Values estimated by a neural network (not simulated directly):

Mn8Zn [I4/mmm], (001) surface by ML-r²SCAN → surface energy 1.63 J/m²
(0001) hexagonal Ca1 P1 Zn1 surface [P63/mmc] by ML-r²SCAN → surface energy 1.01 J/m²
GeSn4O10 [P-421m], (100) surface by ML-r²SCAN → surface energy 1.28 J/m²
(100) tetragonal Mg1 Na1 O6 Sb1 Zr1 surface [P4/nmm] by ML-r²SCAN → surface energy 1.21 J/m²
(101) orthorhombic Bi1 O4 Sr1 surface [Pnna] by ML-r²SCAN → surface energy 0.61 J/m²
Sr2Ca(AsO4)2 [R-3m], (10-11) surface by ML-r²SCAN → surface energy 0.76 J/m²
(101) orthorhombic Ba1 Ge2 H11 P1 surface [Pnma] by ML-r²SCAN → surface energy 0.10 J/m²
(010) orthorhombic ordered Ba1.5Sr15Ca12.5Pd surface [Immm] by ML-r²SCAN → surface energy 0.38 J/m²
(001) orthorhombic B3 Pt1 Re3 surface [Cmcm] by ML-r²SCAN → surface energy 2.61 J/m²
RbNiMoN3 [R3], (10-11) surface by ML-r²SCAN+rVV10 → surface energy 0.86 J/m²
(113) tetragonal Ir3 Mg1 Si3 surface [P41] by ML-GGA-PBEsol → surface energy 1.82 J/m²
(010) monoclinic Ba2 Mn2 O8 Sn1 surface [C2/m] by ML-r²SCAN+U → surface energy 0.86 J/m²
(001) monoclinic Ag2 Hf1 S3 surface [C2/m] by ML-r²SCAN → surface energy 0.36 J/m²
(131) monoclinic Ce1 Fe2 Na3 Se6 surface [C2/m] by ML-r²SCAN+U → surface energy 0.31 J/m²
(10-17) rhombohedral Np1 S8 W6 surface [R-3] by ML-r²SCAN+rVV10 → surface energy 1.02 J/m²
MnFe4Ga3 [I4/mmm], (110) surface by ML-r²SCAN → surface energy 1.58 J/m²